CoNb3Se6 (P6322), (0001) face
functional: ML-r2SCAN
ΔE_H* (r2SCAN): 0.06 eV

Rh3Pt4 (C2/m), (31-1) face
functional: an ML model of the study of adsorption in HSE06 (starting from r²SCAN+rVV10's structures)
HSE06 ΔE_ads(S): -2.03 eV

Ta3MnCr2Se2S6 (C2/m), (001) surface
functional: an ML model of the study of adsorption in HSE06+D4 (starting from r²SCAN's structures)
ΔE_ads of H (HSE06-D4): -0.22 eV

GdY7Cd2In7Pt7 (P-62m), (11-22) face
functional: an ML model of the study of adsorption in HSE06+D4 (starting from r²SCAN's structures)
adsorption energy E_ads of OH calculated using HSE06 with the D4 dispersion correction: -1.91 eV

NbB (P63/mmc), (10-11) face
functional: ML-RPBE
E_ad of H using RPBE: -0.87 eV

KCuPdSe5 (P21/m), (001) face
functional: an ML model of the study of adsorption in HSE06 (starting from r²SCAN's structures)
HSE06 adsorption energy of CH3: 1.32 eV

YVO4 (I41/a), (001) face
functional: an ML model of the study of adsorption in HSE06+D4 (starting from r²SCAN's structures)
ΔE_ads of H (HSE06-D4): -0.23 eV

NaSrAgH4 (P3m1), (11-20) surface
functional: ML-r2SCAN
ΔE_C* (r2SCAN): 4.29 eV

CoAl4 (I4/m), (100) face
functional: ML-RPBE
ΔE_CO* (RPBE): -0.79 eV

HgZn3Be8Se12 (Cm), (021) face
functional: ML-RPBE
E_ad of H using RPBE: 1.38 eV

Hf2Mn3Fe (R-3m), (0001) face
functional: ML-BEEF-vdW, on RPBE's structures
BEEF-vdW hydrogen adsorption energy E_ads: -0.73 eV

BaNiGa (Pnma), (010) face
functional: ML-RPBE
E_ad of H using RPBE: -0.44 eV

Ce3Cu4Ge4 (Immm), (001) surface
functional: ML-RPBE
E_ad of H using RPBE: -0.52 eV

ScWFe4 (F-43m), (331) face
functional: ML-RPBE
E_ad of H using RPBE: -0.78 eV

Zr2AgGe2 (P4/mbm), (211) face
functional: an ML model of the study of adsorption in HSE06 (starting from r²SCAN's structures)
HSE06 adsorption energy of CO: -1.80 eV

ThMn4Zn2N3 (C2/m), (130) face
functional: ML-r2SCAN
ΔE_H* (r2SCAN): -0.60 eV

Pd8Au2Hg (C2/m), (112) face
functional: ML-RPBE
E_ad of O using RPBE: 1.51 eV

Sr2PdBi3 (P6/mmm), (0001) face
functional: ML-BEEF-vdW, on RPBE's structures
BEEF-vdW carbon adsorption energy E_ads: 4.02 eV

Hf2Mn7Cr2Si4 (P-1), (011) face
functional: an ML model of the study of adsorption in HSE06+D4 (starting from r²SCAN's structures)
ΔE_ads of H (HSE06-D4): -1.10 eV

Rb2Au3Si2 (P21/c), (100) face
functional: an ML model of the study of adsorption in HSE06+D4 (starting from r²SCAN's structures)
ΔE_ads of H (HSE06-D4): -0.23 eV

ScTi5Ga3 (P63/mcm), (10-10) face
functional: ML-RPBE
E_ad of N using RPBE: -2.97 eV

RhSi64 (P-43m), (210) surface
functional: ML-RPBE
E_ad of S using RPBE: -1.30 eV

Ca3In2O6 (I4/mmm), (001) face
functional: ML-RPBE
ΔE_CO* (RPBE): -0.35 eV

Sr7Nb4MoO20 (P3m1), (01-11) face
functional: ML-RPBE
E_ad of C using RPBE: 4.32 eV